Rough figures, taken from calculations and perturbed at random

monoclinic HfO2, Ca substituting for Hf paired with a single Mg atom replacing Hf at nearest-neighbour distance; approximate HSE06 (remark: the host may rearrange around Ca_Hf–Mg_Hf(0); the host may rearrange around Ca_Hf(0); the host may rearrange around Mg_Hf(+2)); binding energy (Fermi level at the host's own trapped hole's level): 0.81 eV
HfZrO4 in Pc, Sr at a Hf site, an ordered alloy; approximate HSE06 (remark: the host may rearrange around Sr_Hf(+2); the host may rearrange around Sr_Hf(+1)); ε(+2/+1) referenced to the valence band edge: 0.28 eV
alpha-Al2O3 in R-3c, interstitial O directly beside a single H interstitial; approximate HSE06 (remark: the host may rearrange around H_i–O_i(-3)); binding energy (positive if they attract) (H_i(-1) + O_i(-2) → H_i–O_i(-3)): -0.55 eV
baddeleyite (ZrO2), F on O's site next to Hf on Zr's site; approximate HSE06; E(+1/0) − E_VBM: 5 eV
zinc-blende GaAs in F-43m, Ga on As's site next to a vacancy of As; approximate HSE06 (remark: Ga_As–v_As(-3) can rearrange into a lower defect; Ga_As–v_As can rearrange into a lower defect); energy of the -1/-3 transition above the valence band top: 1.35 eV
α-quartz SiO2, As substituting for Si paired with substitutional Mg on the Si sublattice; approximate HSE06; energy gain upon As_Si(+1) + Mg_Si(-1) → As_Si–Mg_Si(0): 1.83 eV
diamond-cubic Ge in Fd-3m, Sn on Ge's site next to a vacancy of Ge; approximate HSE06; binding energy for Sn_Ge(0) + v_Ge(-1) → Sn_Ge–v_Ge(-1): 0.61 eV
wurtzite GaN, first-neighbour pair formed by Li occupying one Ga site and As at a site normally held by N; approximate HSE06 (remark: As_N–Li_Ga(+2) can rearrange into a lower defect; As_N–Li_Ga(+2) has rearranged away from the named sites; As_N–Li_Ga can rearrange into a lower defect); transition level above valence band (+2/+1): 1.5 eV